Output of a DFT surrogate for real and hypothetical materials (not simulated directly)

crystal, space group, system, functional, E_vac − E_VBM [eV]
ordered Hg0.5Zn0.5Te(102) surface, I-42d, -, ML-r2SCAN, 5.30
SrZn2As2, I4/mmm, (107) surface, ML-r2SCAN, 3.77
Ca2VO4Cl(120) surface, Pbcm, -, ML-r2SCAN, 6.73
lanthanum dititanate(111) surface, C2/m, -, ML-r2SCAN+U+rVV10, 6.16